Output of a DFT surrogate:

ML-r2SCAN+rVV10 gives cubic NdRhBi in F-43m a vib. free energy (100 K) of 10.6 meV atom⁻¹. ML-r2SCAN+U gives CoCrF6 in P-1 a vib. free energy (100 K) of 57.0 meV atom⁻¹. ML-r2SCAN meta-GGA gives orthorhombic SnGe2O6 in Pnma a vib. free energy (100 K) of 78.4 meV atom⁻¹. ML-r2SCAN meta-GGA gives YNi2Ge2 in I4/mmm a vib. free energy (100 K) of 27.1 meV atom⁻¹. ML-r2SCAN+rVV10 gives tetragonal Sr2SnSb2 in P4/mbm a vib. free energy (100 K) of 6.9 meV atom⁻¹. ML-r2SCAN meta-GGA predicts that monoclinic CuGa3P2Se2 in C2 has a vib. free energy (100 K) of 33.5 meV atom⁻¹. ML-r2SCAN+rVV10 gives BaBiTe4PbAu in P21/m a vib. free energy (100 K) of 0.7 meV atom⁻¹. ML-r2SCAN meta-GGA predicts that γ-Li3PS4 has a vib. free energy (100 K) of 51.3 meV atom⁻¹. ML-r2SCAN meta-GGA gives Cs3Bi2NbV2O12 in C2/c a vib. free energy (100 K) of 52.7 meV atom⁻¹. ML-r2SCAN meta-GGA predicts that tetragonal TaCoAu2 in P4mm has a vib. free energy (100 K) of 15.9 meV atom⁻¹. ML-r2SCAN+rVV10 gives ThSeS in P-3m1 a vib. free energy (100 K) of 22.5 meV atom⁻¹. ML-r2SCAN meta-GGA predicts that orthorhombic AuLi in Pnma has a vib. free energy (100 K) of 24.6 meV atom⁻¹. ML-r2SCAN meta-GGA gives KSrP3O9 in P-6c2 a vib. free energy (100 K) of 88.1 meV atom⁻¹. ML-r2SCAN+rVV10 gives orthorhombic AgAlTeSe in I212121 a vib. free energy (100 K) of 20.4 meV atom⁻¹. ML-r2SCAN meta-GGA predicts that tetragonal Sr6BaHf(BO3)6 in I41/a has a vib. free energy (100 K) of 84.1 meV atom⁻¹. ML-r2SCAN+rVV10 predicts that HgMnSe2 in P-4m2 has a vib. free energy (100 K) of 12.4 meV atom⁻¹. ML-r2SCAN meta-GGA gives cubic Sr3Ga2Ge3O12 in Ia-3d a vib. free energy (100 K) of 66.9 meV atom⁻¹. ML-r2SCAN meta-GGA gives trigonal BaNb2O6 in P-31m a vib. free energy (100 K) of 61.0 meV atom⁻¹. ML-r2SCAN meta-GGA predicts that AlRhGe in Pnma has a vib. free energy (100 K) of 32.3 meV atom⁻¹. ML-r2SCAN meta-GGA predicts that triclinic BaTi6S13 in P-1 has a vib. free energy (100 K) of 38.5 meV atom⁻¹. ML-r2SCAN meta-GGA predicts that triclinic Rh2InBSeO3 in P1 has a vib. free energy (100 K) of 64.9 meV atom⁻¹. ML-r2SCAN+rVV10 predicts that rhombohedral KBS2 in R-3c has a vib. free energy (100 K) of 52.7 meV atom⁻¹. ML-r2SCAN+rVV10 gives rhombohedral Al7Se10 in R32 a vib. free energy (100 K) of 35.0 meV atom⁻¹. ML-r2SCAN+rVV10 gives monoclinic Mg3Hg2F10 in Cc a vib. free energy (100 K) of 47.4 meV atom⁻¹. ML-r2SCAN+U gives Rb2SeF6 in Fm-3m a vib. free energy (100 K) of 31.9 meV atom⁻¹. ML-r2SCAN meta-GGA predicts that orthorhombic TaPtP in Pnma has a vib. free energy (100 K) of 30.0 meV atom⁻¹. ML-r2SCAN+U predicts that monoclinic V16Si12O33 in Cc has a vib. free energy (100 K) of 80.2 meV atom⁻¹. ML-r2SCAN meta-GGA gives orthorhombic Rb2Zn3Se4 in Ibam a vib. free energy (100 K) of 14.6 meV atom⁻¹. ML-r2SCAN meta-GGA predicts that 6H-perovskite Ba3YRu2O9 has a vib. free energy (100 K) of 52.1 meV atom⁻¹. ML-r2SCAN+rVV10 predicts that orthorhombic CsLaZnSe3 in Cmcm has a vib. free energy (100 K) of 12.7 meV atom⁻¹. ML-r2SCAN+rVV10 gives Cs2Sb3WSe7 in Pnma a vib. free energy (100 K) of 12.2 meV atom⁻¹. ML-r2SCAN meta-GGA predicts that Zr2TiAl in Fm-3m has a vib. free energy (100 K) of 28.1 meV atom⁻¹.